Compound, Symmetry, Case, Functional, Remark, Result
SrHf0.5Sn0.5O3/CaZr0.75Hf0.25O3 heterojunction on a (001) LaScO3 substrate, -, -, an ML model of a dielectric-dependent hybrid+SOC, this method failed a lab check, valence band offset Ev(SrHf0.5Sn0.5O3) − Ev(CaZr0.75Hf0.25O3) -0.23 eV
Si22H38O6, P1, -, ML-r2SCAN+rVV10, -, valence-band hole effective mass 4.8 m_0
a-Se74In14Ag9As3, -, -, ML-r2SCAN+rVV10, a learned potential made the glass, mass density (ρ) 5.24 g cm⁻³
a-Si0.8La0.1Sc0.1O0.65N0.83, -, -, ML-r2SCAN+rVV10, a learned potential made the glass, formation energy relative to the pure elements -2.02 eV per atom
"a-SiO2-MgO-SrO (17 mol% MgO and 10 mol% SrO, balance SiO2)", -, -, ML-r²SCAN, a learned potential made the glass, energy of formation (E_form) -2.97 eV per atom
Fe4GeO8, R3m, O vacancy, ML-r2SCAN with HSE06 band edges, further charges may be stable, (0/−1) CTL above the VBM 2.79 eV
Ba0.5Sr0.5HfO3/BaZrO3 heterojunction on a (001) La0.5Bi0.5In0.5Y0.5O3 substrate, -, -, an ML model of a dielectric-dependent hybrid+SOC, this method failed a lab check, valence band offset Ev(Ba0.5Sr0.5HfO3) − Ev(BaZrO3) -0.10 eV
Li2ReF8, Pnma, -, ML-r²SCAN, -, predicted electronic band gap 0.82 eV
Li3LuCl6, P312, -, ML-HSE, -, predicted electronic band gap 6.86 eV
Zn3BeTe4, P-43m, "Va_Be defect, at the defect's most favorable μ limit", ML-r2SCAN with HSE06 band edges, further charges may be stable, ΔHf (EF = E_VBM + Eg/2) -0.32 eV
B2S3 (boron sulfide), Pnma, -, "ML-HSE06, on the structure from r2SCAN+rVV10", -, ε∞ (HSE06) 5.98
TlPd2O3, R-3m, -, ML-r²SCAN, -, predicted electronic band gap 0.62 eV
ordered Cd0.75Zn0.25Se, P-43m, Co_Cd defect, ML-HSE, further charges may be stable, (0/−1) CTL above the VBM 2.01 eV
NaAgGeSeO2, P2_1/m, -, ML-r2SCAN+rVV10, -, bulk modulus B0 41.0 GPa
TlNd3O6, Ia-3, -, ML-HSE, 4f levels left out, predicted electronic band gap 2.40 eV
F-43m CdS(110) on Pbca ZnSb(100), -, -, ML-r2SCAN+rVV10, this method failed a lab check, work of separation 0.66 J m⁻²
a-Si0.06B0.94 (density 3.102 g/cm³), -, -, ML-r2SCAN+rVV10, a learned potential made the glass, modulus of elasticity in tension 537 GPa
InIrS3, P-31m, -, ML-r2SCAN+rVV10, -, electron effective mass 0.45 m_0
Ba5Ta4O15, P-3m1, "Ba migration by the vacancy mechanism, charge: 2, path: the easiest", ML-HSE06 on a learned potential's paths, -, migration energy barrier 1.03 eV
amorphous Mo51Al27K22 oxide, -, -, ML-r2SCAN with HSE06's shift, a learned potential made the glass; this method failed a lab check, predicted Tauc bandgap Eg 4.39 eV
β-(In0.25Ga0.75)2O3/β-Ga2O3 heterojunction on a (010) β-Ga2O3 substrate, -, -, an ML model of a dielectric-dependent hybrid+SOC, this method failed a lab check, conduction band offset Ec(β-Ga2O3) − Ec(β-In0.5Ga1.5O3) 0.50 eV
Cu, Fm-3m, dilute Sb solute, ML-r²SCAN, -, enthalpy of dissolution of the solute from its elemental form 0.85 eV
Pd(111) on TaN-ended Ta2N(−12−11) (ε-Fe2N structure), -, -, ML-r2SCAN+rVV10, this method failed a lab check, work of separation 4.59 J m⁻²
LiGaC4N4, P-43m, -, ML-r²SCAN, -, electron effective mass 4.1 m_0